Crystal	Space group	Case	Method	Remark	Result
a-SiO2/a-HfO2 heterostructure with a ternary oxide interlayer of 75 cation% C and 25 cation% La	-	-	ML-r2SCAN	a learned potential made the glass; this method failed a lab check; the HfO2 is largely crystalline	ΔVth -0.660 V
As17Ge17Se66 glass	-	-	ML-r2SCAN with HSE06's shift	a learned potential made the glass; this method failed a lab check	estimated optical gap E_opt from Tauc extrapolation 1.74 eV
amorphous Si35Co26La26B13 oxide	-	-	ML-r2SCAN+rVV10	a learned potential made the glass	ρ 4.30 g/cm^3
YMgIn2	Cmcm	(130) surface	ML-r2SCAN	-	work function 3.84 eV
Sb2TeS2	P1	-	ML-r2SCAN	-	ion-clamped dielectric constant (r²SCAN) 12.5
Zn (zinc metal)	P6/mmm	isolated Nb solute atom	ML-r2SCAN	-	enthalpy of dissolution of the solute from its elemental form 0.45 eV
Fm-3m Ag(111) on C2/c BiVO4(11-1), fit 2	-	-	ML-r2SCAN+rVV10	this method failed a lab check	interfacial work of separation 0.59 J/m²
Bi3Sr10Sb3	P-62m	-	ML-HSE06	-	estimated energy band gap 0.00 eV
As37Ge11Se40Si12 glass	-	-	ML-r2SCAN	a learned potential made the glass	DC dielectric constant 10.2
a-SiO2/a-HfO2 heterostructure with a ternary oxide interlayer of 75 cation% La and 25 cation% Ga	-	-	ML-r2SCAN	a learned potential made the glass; this method failed a lab check; the HfO2 is largely crystalline	ΔVth -0.517 V
W15Mo16Rh	F-43m	-	ML-r2SCAN	-	estimated energy band gap 0.00 eV
Al0.6C0.2Si0.2 glass (density 2.112 g/cm³)	-	-	ML-r2SCAN+rVV10	a learned potential made the glass	Young's modulus of elasticity 113 GPa
Co3Y9La3Sr	P-6m2	interchange of one Co atom and one Sr atom, charge: 0	ML-r2SCAN	-	defect formation energy E_form of a closely spaced antisite pair 2.52 eV
Pnnm NiSb2(010) on P-3m1 SrZn2As2(0001)	-	-	ML-r2SCAN+rVV10 with HSE06 band edges	this method failed a lab check	barrier height ΦBn 0.86 eV
WSb2	I4/mcm	neutral Sb vacancy, Sb-rich	ML-r2SCAN	-	E_f 1.60 eV
WGe2 deposited on ZnO (000-1)	-	-	ML-r2SCAN with HSE06 band edges	this method failed a lab check	barrier height ΦBn 0.11 eV